Machine-learning estimates, not calculations

Fe₃Si(111) deposited on SrIn₂P₂(0001); estimated r²SCAN+rVV10 (remark: this method failed a lab check: work of separation); W_sep 3.2 J/m^2